Calculated results with some random noise added

At the approximate HSE06 level, the F–C complex (F_O–C_O) in monoclinic hafnium oxide (remark: C_O–F_O(+5) may not be converged) shows a transition level above valence band (+5/+4) of 1.88 eV.